Output of a DFT surrogate for possibly hypothetical materials (not first-principles results):

With ML-r²SCAN shifted to the HSE06 gap, we obtain for Ba2Sc2O4(CO3) [#164] a Abbe number of 42.5.
Calculations on Li10Se4S [R-3m] with ML-r²SCAN shifted to the HSE06 gap yield a Abbe number of 21.5.
Calculations on Sr2GdFeO6 [#146] with ML-r²SCAN shifted to the HSE06 gap yield a Abbe number of 6.00.
Calculations on BaSrBeSn2O7 [Pn-3m] with ML-r²SCAN shifted to the HSE06 gap yield a Abbe number of 36.7.
With ML-r²SCAN+rVV10 shifted to the HSE06 gap, we obtain for Ca2GaO3Br [#129] a Abbe number of 40.1.
Calculations on Ni2ErTaO6 [#146] with ML-r²SCAN+U shifted to the HSE06 gap yield a Abbe number of 33.7.
Calculations on RbKPuF6 [#163] with ML-r²SCAN+U shifted to the HSE06 gap yield a Abbe number of 76.
Calculations on AgSbCl4 [#109] with ML-r²SCAN shifted to the HSE06 gap yield a Abbe number of 13.2.
Calculations on Cs2RbRh3S6 [P212121] with ML-r²SCAN shifted to the HSE06 gap yield a Abbe number of 5.34.
With ML-r²SCAN+rVV10 shifted to the HSE06 gap, we obtain for KAl2(PO4)2(OH)·4H2O [Pba2] a Abbe number of 91.
Calculations on Am5ScTi4O17 [#58] with ML-r²SCAN with independent particles and HSE06's gap yield a Abbe number of 12.1.
Calculations on ScRbCrF6 [#5] with ML-r²SCAN+U shifted to the HSE06 gap yield a Abbe number of 74.
With ML-r²SCAN+rVV10 shifted to the HSE06 gap, we obtain for Mn5H6N2O5 [#2] a Abbe number of 11.2.
With ML-r²SCAN shifted to the HSE06 gap, we obtain for Cs3Rb2B9As6H40 [#7] a Abbe number of 34.2.
Calculations on Ag3Sc(PO4)2 [#12] with ML-r²SCAN shifted to the HSE06 gap yield a Abbe number of 37.9.
With ML-r²SCAN shifted to the HSE06 gap, we obtain for SrRh2F8 [#12] a Abbe number of 14.5.
With ML-r²SCAN shifted to the HSE06 gap, we obtain for Sr2Ga8Bi8Sb4O37 [Imm2] a Abbe number of 22.8.
With ML-r²SCAN+U shifted to the HSE06 gap, we obtain for TiMn2Be6O12 [C2/m] a Abbe number of 17.6.
With ML-r²SCAN shifted to the HSE06 gap, we obtain for NaYP2O7 [P21/c] a Abbe number of 73.
With ML-r²SCAN+rVV10 shifted to the HSE06 gap, we obtain for Fr2RbYbCl6 [Fm-3m] a Abbe number of 54.2.
With ML-r²SCAN shifted to the HSE06 gap, we obtain for sodium antimonate [#26] a Abbe number of 28.6.
With ML-r²SCAN+rVV10 shifted to the HSE06 gap, we obtain for Na4Ac2ScInSe8 [#72] a Abbe number of 8.7.
Calculations on Rb3MoF7 [#8] with ML-r²SCAN+U shifted to the HSE06 gap yield a Abbe number of 57.2.
With ML-r²SCAN shifted to the HSE06 gap, we obtain for SrLaMgSbO6 [#2] a Abbe number of 47.2.